cubic Bi₅Gd₃O₁₂ (I4̄3m, cubic) by ML-r2SCAN → estimated E_gap 3.3 eV
rhombohedral In₂VHf (R3̄m, rhombohedral) by ML-r2SCAN → estimated E_gap 0.0 eV